compound & theory & remark & result \\
\hline
amorphous La0.9Pr0.1Te1.5 on 3C-SiC & ML-r²SCAN with hybrid band edges & a learned potential made the glass; this method failed a lab check; 4f levels left out & ΔE_c (La0.9Pr0.1Te1.5 relative to 3C-SiC) 1.57 eV \\
interface between P0.7Sc0.3O2.2 and gallium antimonide & ML-r²SCAN with hybrid band edges & a learned potential made the glass; this method failed a lab check & ΔE_c (P0.7Sc0.3O2.2 relative to GaSb) 3.79 eV \\
interface between Lu0.6Ca0.4O1.3 and gallium nitride & ML-r²SCAN with hybrid band edges & a learned potential made the glass; this method failed a lab check & ΔE_c (Lu0.6Ca0.4O1.3 relative to GaN) 1.30 eV \\
interface between Zr0.9Be0.1O1.9 and 1L molybdenum ditelluride & ML-r²SCAN with hybrid band edges & a learned potential made the glass; this method failed a lab check & ΔE_c (Zr0.9Be0.1O1.9 relative to MoTe2) 1.39 eV \\
interface between Ho0.6Al0.4O1.5 and gallium arsenide & ML-r²SCAN with hybrid band edges & a learned potential made the glass; this method failed a lab check; 4f levels left out & ΔE_c (Ho0.6Al0.4O1.5 relative to GaAs) 2.08 eV \\
interface between Ti0.7Al0.3O1.85 and InGaSb2 & ML-r²SCAN with hybrid band edges & a learned potential made the glass; this method failed a lab check & ΔE_c (Ti0.7Al0.3O1.85 relative to InGaSb2) 1.68 eV \\
interface between Zr0.6Sn0.4O2 and gallium nitride & ML-r²SCAN with hybrid band edges & a learned potential made the glass; this method failed a lab check & ΔE_c (Zr0.6Sn0.4O2 relative to GaN) 0.24 eV \\
interface between Sn0.8Ta0.2O2.1 and 1L tungsten disulfide & ML-r²SCAN with hybrid band edges & a learned potential made the glass; this method failed a lab check & ΔE_c (Sn0.8Ta0.2O2.1 relative to WS2) -1.19 eV \\
interface between Ti0.7Si0.3O2 and germanium & ML-r²SCAN with hybrid band edges & a learned potential made the glass; this method failed a lab check & ΔE_c (Ti0.7Si0.3O2 relative to Ge) 1.64 eV \\
interface between Ti0.9Zn0.1O1.9 and InAlAs2 & ML-r²SCAN with hybrid band edges & a learned potential made the glass; this method failed a lab check & ΔE_c (Ti0.9Zn0.1O1.9 relative to InAlAs2) 0.46 eV \\
interface between Zr0.6Tm0.4O1.8 and gallium antimonide & ML-r²SCAN with hybrid band edges & a learned potential made the glass; this method failed a lab check; 4f levels left out & ΔE_c (Zr0.6Tm0.4O1.8 relative to GaSb) 2.04 eV \\
interface between Ta0.6Sn0.4O1.67N0.42 and 4H-SiC & ML-r²SCAN with hybrid band edges & a learned potential made the glass; this method failed a lab check & ΔE_c (Ta0.6Sn0.4O1.67N0.42 relative to 4H-SiC) -0.33 eV \\
interface between Lu0.9Ta0.1O1.6 and 1L molybdenum ditelluride & ML-r²SCAN with hybrid band edges & a learned potential made the glass; this method failed a lab check & ΔE_c (Lu0.9Ta0.1O1.6 relative to MoTe2) 2.59 eV \\
interface between AlHoN2 and gallium nitride & ML-r²SCAN with hybrid band edges & a learned potential made the glass; this method failed a lab check; 4f levels left out & ΔE_c (AlHoN2 relative to GaN) 0.54 eV \\
interface between Si0.7La0.3O1.13N0.48 and gallium nitride & ML-r²SCAN with hybrid band edges & a learned potential made the glass; this method failed a lab check & ΔE_c (Si0.7La0.3O1.13N0.48 relative to GaN) 2.59 eV \\
amorphous Y0.7Sc0.3O1.09N0.27 on SiGe & ML-r²SCAN with hybrid band edges & a learned potential made the glass; this method failed a lab check & ΔE_c (Y0.7Sc0.3O1.09N0.27 relative to SiGe) 1.62 eV \\
interface between Ho2Si2O7 and 1L molybdenum ditelluride & ML-r²SCAN with hybrid band edges & a learned potential made the glass; this method failed a lab check; 4f levels left out & ΔE_c (Ho2Si2O7 relative to MoTe2) 2.29 eV \\
amorphous Zr1O1.45N0.36 on monolayer WSe2 & ML-r²SCAN with hybrid band edges & a learned potential made the glass; this method failed a lab check & ΔE_c (Zr1O1.45N0.36 relative to WSe2) 0.91 eV \\
amorphous Tm0.9Hf0.1O1.55 on InGaAs2 & ML-r²SCAN with hybrid band edges & a learned potential made the glass; this method failed a lab check; 4f levels left out & ΔE_c (Tm0.9Hf0.1O1.55 relative to InGaAs2) 2.67 eV \\
amorphous La2Zr2O7 on monolayer WSe2 & ML-r²SCAN with hybrid band edges & a learned potential made the glass; this method failed a lab check & ΔE_c (La2Zr2O7 relative to WSe2) 2.51 eV \\
interface between Zr0.6Ba0.4O1.6 and gallium nitride & ML-r²SCAN with hybrid band edges & a learned potential made the glass; this method failed a lab check & ΔE_c (Zr0.6Ba0.4O1.6 relative to GaN) 1.77 eV \\
interface between Ge2Sm2O7 and 1L tungsten disulfide & ML-r²SCAN with hybrid band edges & a learned potential made the glass; this method failed a lab check; 4f levels left out & ΔE_c (Ge2Sm2O7 relative to WS2) 1.64 eV \\
amorphous Zr0.7Er0.3O1.13N0.48 on 4H-SiC & ML-r²SCAN with hybrid band edges & a learned potential made the glass; this method failed a lab check; 4f levels left out & ΔE_c (Zr0.7Er0.3O1.13N0.48 relative to 4H-SiC) -0.27 eV \\
amorphous Hf0.9Ti0.1O2 on InSb & ML-r²SCAN with hybrid band edges & a learned potential made the glass; this method failed a lab check & ΔE_c (Hf0.9Ti0.1O2 relative to InSb) 2.87 eV \\